Estimates, from a fitted model

# ML-estimated Young modulus [GPa]; ML-estimated bulk modulus K [GPa]; ML-estimated volume per atom [Å³]; ML-estimated heat of formation [eV/atom]; ML-estimated Debye temperature [K]
NbVW intermetallic = 180 240 15.99 -0.04 324
TiZr4SN4 = 310 210 12.79 -1.9 556
Ga0.7Ge0.3B3 = 250 140 9.88 0.00 723
tin germanide Sn0.92Ge0.08 = 56 52 28.3 -0.03 202
PdIr intermetallic = 310 270 14.26 0.07 360
Si2Ru = 270 200 13.81 -0.50 600
YB2Bi2 [P4/mbm, no. 127] = 90 70 20.5 -0.24 233
Sn2Mo intermetallic = 170 120 20.5 -0.05 307
Ba0.92Ni4Sb3.2Sn8.8 = 110 80 22.7 -0.33 259
Mo0.1V0.9 intermetallic = 130 170 13.99 -0.05 389
NiRhTi intermetallic = 210 200 13.45 -0.58 379
V1.6Ni1.4 intermetallic = 210 190 12.21 -0.14 441
Ti0.885Cr0.112Sm0.0016Y0.0002 intermetallic [Im-3m, no. 229] = 90 100 16.99 0.01 323
Nb0.9Rh0.1 intermetallic = 150 190 17.50 -0.12 296
Ca2VSi3N7 = 230 160 11.77 -1.3 699
samarium silver germanide SmAgGe = 130 90 21.2 -0.68 306